the (001) TmCaAsO surface [P4/nmm, tetragonal] (from the bulk band edges) was studied in ML-DFT-r2SCAN (remark: 4f levels left out), where its valence band maximum below the vacuum level equals 3.3 eV.